ML estimates for real and hypothetical materials (not first-principles results)

NiSO₄ (P2₁3) by ML-DFT-r2SCAN → electronic permittivity by r2SCAN 3.08